Estimates from a network trained on simulations

With ML-DFT (r2SCAN), we obtain for AlIr3Y2 in #166 a formation energy from the elements of -1.0 eV per atom.
Calculations on the junction between In0.875Al0.125As and Ge, coherently strained to (001)-oriented GaAs with ML-HSE06 + SOC (remark: this method failed a lab check) yield a CBO (Ge − In0.875Al0.125As) of 0.4 eV.
Calculations on Ni2CaSrAs2 in #164 with ML-DFT (r2SCAN) yield a formation energy from the elements of -0.9 eV per atom.
With ML-DFT (r2SCAN), we obtain for the (0001) surface of CuAgHgAsS4 in P-3 (from the bulk band edges) a valence band maximum below the vacuum level of 5.3 eV.
Calculations on La5Tm3O12 in R3 with ML-DFT (r2SCAN) (remark: without LO-TO splitting) yield a highest-frequency Γ mode without LO–TO splitting of 575 cm-1.
With ML-DFT (r2SCAN), we obtain for VIr3 on top of AlP(001) an areal energy density of the interface of 1.0 J m-2.
With ML-r2SCAN+rVV10, we obtain for Li(110)/NbN(001) (rock salt structure) (remark: this method failed a lab check) a work of separation W_sep of 1.7 J m-2.
With ML-r2SCAN+rVV10, we obtain for the (021) surface of TbBr3 in Cmcm (from the bulk band edges) (remark: 4f levels left out) a valence band maximum below the vacuum level of 7.2 eV.
Calculations on melt-quenched amorphous Te59Ge26Ag15 with ML-r2SCAN+rVV10 (remark: a learned potential made the glass) yield a modulus of elasticity in tension of 30 GPa.
With ML-r2SCAN+rVV10 with HSE06 band edges, we obtain for Rh(111)/LiGaO2(010) (β-NaFeO2 structure) a φ_Bn of 1.9 eV.
Calculations on Hg0.1875Mg0.8125Se/InAs0.75Sb0.25 on InAs0.6875Sb0.3125(001) with ML-HSE06 + SOC (remark: this method failed a lab check) yield a VBO (Hg0.1875Mg0.8125Se − InAs0.75Sb0.25) of -1.3 eV.
With ML-DFT (r2SCAN), we obtain for Sn3Ga4Ba11 in #225 an estimated energy gap of 0.0 eV.
With ML-r2SCAN with HSE06 band edges, we obtain for the Ti vacancy in Ni3Ti3Sb4 in #220 (remark: further charges may be stable) a (+/0) CTL above the VBM of 0.3 eV.
With ML-r2SCAN with hybrid band edges, we obtain for a film of ZrO2 on single-layer WSe2 (remark: a learned potential made the glass; this method failed a lab check) a conduction band offset (barrier for electrons) of 1.0 eV.
With ML-r2SCAN+rVV10 with HSE06 band edges, we obtain for P63mc KSnAs(10-10) on P-4m2 Ga2AsP(001) [zincblende (100)] a VBO (KSnAs − Ga2AsP) of 0.8 eV.
With ML-r2SCAN+rVV10, we obtain for SnCdSe2 in #115 an estimated energy gap of 0.4 eV.
Calculations on AlVSb2Te3As in P4/mmm with ML-r2SCAN+rVV10 yield a compression modulus of 57 GPa.
With ML-DFT (r2SCAN), we obtain for melt-quenched amorphous P41As31Ge28 (remark: a learned potential made the glass) a static relative permittivity of 16.
With ML-BEEF-vdW, on RPBE's structures, we obtain for the CeHfCu2(11-20) surface in #194 an O adsorption energy (BEEF-vdW) of -3.0 eV.
Calculations on PbHfO3/Sr0.5Pb0.5TiO3 on CaZr0.75Ti0.25O3(001) with an ML model of a dielectric-dependent hybrid + SOC (remark: this method failed a lab check) yield a CBO (Sr0.5Pb0.5TiO3 − PbHfO3) of -0.3 eV.
With ML-hybrid DFT (HSE06), we obtain for C5H5BF4KNO in #57 an estimated energy gap of 5.2 eV.
Calculations on NbAcRa2O6 in #12 with ML-DFT (r2SCAN) yield a compression modulus of 119 GPa.
With ML-r2SCAN with HSE06's shift, we obtain for melt-quenched amorphous Ge32Te28S21Ga19 (remark: a learned potential made the glass; this method failed a lab check) an estimated optical band gap E_g from the Tauc plot of 0.7 eV.
With ML-r2SCAN+rVV10, we obtain for cubic perovskite RbCaF3(100) covered by hexagonal GaS(0001), coincidence cell 2 (remark: this method failed a lab check) a work of separation W_sep of 0.2 J m-2.
Calculations on the SnSc3O(111) surface in #221 with ML-r2SCAN+rVV10 yield a work function φ of 4.0 eV.
With ML-r2SCAN+rVV10 with HSE06 band edges, we obtain for TiN(001)/CaWO4(112) (scheelite structure) a φ_Bn of 0.6 eV.
With ML-r2SCAN+rVV10, we obtain for Os(0001)/Ni2Si(101) (Co2Si structure) (remark: this method failed a lab check) a work of separation W_sep of 4.7 J m-2.
Calculations on TiAl(101) on IrO2(100) (rutile structure) with ML-r2SCAN+rVV10 (remark: this method failed a lab check) yield a work of separation W_sep of 5.6 J m-2.
Calculations on Se16H16Cl2O4 in #2 with ML-r2SCAN+rVV10 yield a CBM effective mass of 1.8 m₀.
With ML-r2SCAN with HSE06's shift, we obtain for melt-quenched amorphous Al0.55Hf0.28Si0.17O0.69N0.69 (remark: a learned potential made the glass; this method failed a lab check) an estimated optical band gap E_g from the Tauc plot of 4.0 eV.
Calculations on melt-quenched amorphous TiO2-ZrO2-Nb2O5 (molar ratio 57.3:38.5:4.2) with ML-r2SCAN+rVV10 (remark: a learned potential made the glass) yield a modulus of elasticity in tension of 126 GPa.
With ML-DFT (r2SCAN), we obtain for Sr3LiAs2H in #62 (remark: without LO-TO splitting) a highest-frequency Γ mode without LO–TO splitting of 930 cm-1.